Estimates, from a fitted model

ML-estimated mean atomic volume [Å³ per atom]
Th3N3.95B0.05: 16.49
Th2N: 22.4
ZrUN2: 13.43
U6N: 19.42
VUAsO5: 13.40
ThAs5: 23.0
ThSeO5: 14.96
CuUSi: 17.97